Rough figures, taken from calculations and perturbed at random

α-gallium mononitride, Nᵢ-Hᵢ associate
functional: approximate HSE06
association energy (neutral pair from neutral constituents, positive if bound): 2.93 eV